Surrogate-model predictions

crystal & functional & remark & work of separation [J/m²] \\
\hline
Fm$\bar{3}$m SrF$_2$ (111)/P6$_3$/mmc YSF (0001) junction & estimated r2SCAN+rVV10 & - & 0.98 \\
Fd$\bar{3}$m PrPt$_2$ (110)/Fm$\bar{3}$m K$_2$Te (110) junction & estimated r2SCAN+rVV10 & this method failed a lab check: work of separation & 0.96 \\
I4/mcm Hf2Ge(211) on Im-3m Li(110) & estimated r2SCAN+rVV10 & - & 1.86 \\
Im-3m Na(111) on R-3m B13C2(0001) & estimated r2SCAN+rVV10 & - & 1.99 \\
P$\bar{3}$m1 TiSe$_2$ (0001)/I4/mmm MoSi$_2$ (101) junction & estimated r2SCAN+rVV10 & - & 0.91 \\
Pm$\bar{3}$m CoGa (111)/R$\bar{3}$m RbSmO$_2$ (0001) junction & estimated r2SCAN+rVV10 & this method failed a lab check: work of separation & 0.55 \\
P6$_3$/mcm Hf$_5$Si$_3$ (10$\bar{1}$1)/I4/mmm Bi$_2$O$_2$Se (103) junction & estimated r2SCAN+rVV10 & this method failed a lab check: work of separation & 2.45 \\
P6/mmm YCu$_5$ (10$\bar{1}$0)/P6$_3$mc ZnO (0001)B junction & estimated r2SCAN+rVV10 & this method failed a lab check: work of separation & 2.9 \\
interface between CuAu (101) and ZrN (110) (rock salt structure) & estimated r2SCAN+rVV10 & this method has passed no lab check, and failed one on pairs that react & 2.82 \\
I4/mcm Mo$_2$B (211)/P6/mmm TaB$_2$ (0001) junction & estimated r2SCAN+rVV10 & - & 5.69 \\
P$\bar{6}$m2 TaN (10$\bar{1}$0)/Fm$\bar{3}$m Ar (100) junction & estimated r2SCAN+rVV10 & this method failed a lab check: work of separation & 0.19 \\
P$\bar{4}$m2 HgCdTe$_2$ (112) [zincblende (110)]/Cmcm YBO$_3$ (100) junction & estimated r2SCAN+rVV10 & - & 0.79 \\
Fd$\bar{3}$m HfMo$_2$ (100)/Fm$\bar{3}$m Ir$_2$P (110) junction & estimated r2SCAN+rVV10 & - & 5.13 \\
Pnma CoB (110)/Pm$\bar{3}$m ThRh$_3$ (100) junction & estimated r2SCAN+rVV10 & - & 4.81 \\
interface between Hf (0001) and Li$_2$O (110) (antifluorite structure) & estimated r2SCAN+rVV10 & this method failed a lab check: a work of adhesion's change between two substrates & 1.63 \\
Pm$\bar{3}$m Pd$_3$Sn (110)/Pnma LaInO$_3$ (110) junction & estimated r2SCAN+rVV10 & this method failed a lab check: work of separation & 1.31 \\
Pnma Ni$_2$Si (100)/P6$_3$/mmc Ti (0001) junction & estimated r2SCAN+rVV10 & - & 4.83 \\
P$\bar{3}$m1 HfTe$_2$ (0001)/Fm$\bar{3}$m Au (111) junction & estimated r2SCAN+rVV10 & - & 0.74 \\
Fm$\bar{3}$m HoAs (100)/Fm$\bar{3}$m Al (110) junction & estimated r2SCAN+rVV10 & - & 1.3 \\
Fm-3m ZrB12(110) on Pm-3m RuAl(110) & estimated r2SCAN+rVV10 & - & 4.68 \\
C2/c Pd$_5$B$_2$ (201)/Pm$\bar{3}$m Ni$_3$Ge (111) junction & estimated r2SCAN+rVV10 & - & 3.48 \\
I4/mcm W$_2$B (101)/P4$_2$/mnm CrO$_2$ (101) junction & estimated r2SCAN+rVV10 & - & 3.45 \\
R$\bar{3}$m RbDyO$_2$ (0001)/Fd$\bar{3}$m Si (111) junction & estimated r2SCAN+rVV10 & - & 0.51 \\
Fm$\bar{3}$m Al (111)/P4$_2$/ncm AuBr (001) junction & estimated r2SCAN+rVV10 & this method failed a lab check: work of separation & 0.34 \\